Machine-learning estimates

GaGeF5 (Immm)
functional: ML-r2SCAN
CBM effective mass: 0.73 m_e

Sr2CrO5 (P1)
functional: ML-r2SCAN
CBM effective mass: 16.1 m_e

monoclinic InMg2AgS4 (Cm, No. 8)
functional: ML-r2SCAN
CBM effective mass: 0.242 m_e

tetragonal Ga2SeS2 (I41md, No. 109)
functional: ML-r2SCAN+rVV10
CBM effective mass: 0.41 m_e